Task: estimate the ML-r2SCAN result for AlY$_3$C$_3$ (No. 51).
Answer: interband ε2 (5 eV) 5.8

Q: What does ML-r2SCAN give for Ca2AgAs (Cmcm)?
A: The interband ε2 (5 eV) is 5.5.

Q: What does ML-r2SCAN give for Sr2Cr2InSn3 (Cm)?
A: The interband ε2 (5 eV) is 6.2.

Q: What does ML-r2SCAN give for Sc$_2$Mg$_3$N$_2$ (No. 139)?
A: The interband ε2 (5 eV) is 5.4.